Properties predicted by machine learning for materials that may not exist:

Crystal; Functional; Remark; Work of interfacial separation [J/m2]
hexagonal AlN(11-20) with a cubic CaS(100) overlayer, coincidence cell 3; ML-r2SCAN+rVV10; this method failed a lab check; 0.91
Fm-3m Al(111) on R-3c LaAlO3(10-14); ML-r2SCAN+rVV10; this method failed a lab check; 1.20
cubic SrTiO3(110) with a cubic Ta(110) overlayer; ML-r2SCAN+rVV10; this method failed a lab check; 2.39
cubic AlAs(110) with a cubic VN(100) overlayer; ML-r2SCAN+rVV10; this method failed a lab check; 0.75
cubic ThO2(110) with a tetragonal LiOH(001) overlayer; ML-r2SCAN+rVV10; this method failed a lab check; 0.87
orthorhombic Co2Si(001) with a cubic TaIr3(100) overlayer; ML-r2SCAN+rVV10; this method failed a lab check; 5.16
cubic YSb(100) with a tetragonal PbTiO3(100) overlayer; ML-r2SCAN+rVV10; this method failed a lab check; 1.27
Pm-3m SrZrO3(100) on Fd-3m C(100); ML-r2SCAN+rVV10; this method failed a lab check; 2.38